# Approximate values from a learned model for real and hypothetical materials

[ML-r2SCAN+rVV10 with HSE06 band edges] wolframite InNbO4 (010)/cubic InP (111)A heterojunction, fit 2: valence offset (film less substrate) = -2.78 eV
[ML-HSE06 + spin-orbit coupling] InP/In0.1875Ga0.8125As0.625P0.375 on GaP(001) (remark: this method failed a lab check): electron barrier from the first layer into the second = 0.39 eV
[an ML model of the study of adsorption in HSE06+D4 (starting from r2SCAN's structures)] Ir2Co2Al [R-3m], (01-15) facet: adsorption energy of N by HSE06+D4 = -0.68 eV
[ML-r2SCAN+rVV10 and HSE06] CsHfIn2IBr8 [P-3]: electronic permittivity = 3.50
[ML-r2SCAN+rVV10 with HSE06 band edges] Ir (111)/Ca-terminated CaSnO3 (010) interface: electron barrier = 1.00 eV
[ML-r2SCAN+rVV10] Tl2H2Br3Cl [P3m1]: mean electron effective mass = 0.47 electron masses
[ML-r2SCAN+rVV10 with HSE06 band edges] R-3m RbHoO2(10-14) on P63/mmc MoTe2(0001) (remark: 4f levels left out): valence offset (film less substrate) = -0.31 eV
[ML-r2SCAN+rVV10 with HSE06 band edges] cubic CoSi (111) on β-YSF (0001) (remark: this method failed a lab check): electron barrier = 1.20 eV
[ML-r2SCAN+rVV10] amorphous Sb13Se4Ta83 (remark: a learned potential made the glass): density = 14.64 g/cm³
[ML-DFT-r2SCAN] RbLi6NbO6 [P3], Rb/Nb site exchange, charge: 0: energy to exchange two nearby atoms = 4.38 eV
[ML-RPBE] Pd4MgSi [Pnma], (111) facet: work function = 4.17 eV
[an ML model of a learned potential] amorphous S13Se27Si22Te38: density = 3.84 g/cm³
[ML-r2SCAN+rVV10] film of monoclinic PrCuS2 (001) on orthorhombic LaInO3 (100) (remark: this method failed a lab check): work of separation = 1.28 J/m²
[ML-DFT-HSE06] Ca3In2N4 [Pnna]: estimated band gap = 1.79 eV
[ML-DFT-r2SCAN] Au22B24Sn6W48 glass (remark: a learned potential made the glass; the modulus is about 15% above a fully relaxed glass's): Young's modulus = 152 GPa
[ML-DFT-HSE06] MgZr6Se12 [R-3]: estimated band gap = 0.00 eV
[ML-DFT-r2SCAN] HfV(TaO4)3 [R-3], (0001) surface: ionization potential = 8.75 eV
[ML-DFT-r2SCAN] xenotime-type lanthanum orthophosphate: mean lattice thermal conductivity with one isotope of each element at 300 K by the Boltzmann equation in r2SCAN = 11.0 W/(m K)
[ML-r2SCAN with HSE06 band edges] MgZn7O8 [P3m1], Cu on Mg's site, in the growth that favours it most (remark: further charges may be stable): formation energy with Fermi level in mid gap = 0.73 eV
[an ML model of the study of a defect (r2SCAN+rVV10, against HSE06's band edges)] NaGeSb [P63mc], point defect Tb(Na) (remark: further charges may be stable): defect's formation energy in mid-gap, under the growth that favours it = 1.74 eV
[ML-r2SCAN+rVV10] film of hexagonal Co (0001) on perovskite YCrO3 (100) (remark: this method failed a lab check): work of separation = 1.82 J/m²
[ML-HSE06 + spin-orbit coupling] Ga0.625Al0.375As/AlSb0.875As0.125 heterojunction, pseudomorphic on GaAs(001) (remark: this method failed a lab check): electron barrier from the first layer into the second = -0.30 eV
[ML-HSE06 + spin-orbit coupling] Ga0.8125In0.1875P/GaSb0.125As0.875 heterojunction, pseudomorphic on Al0.5Ga0.5As(001) (remark: this method failed a lab check): hole barrier from the first layer into the second = -0.56 eV
[ML-DFT-r2SCAN] Zr4Al3 [P1], (011) facet: work function = 3.81 eV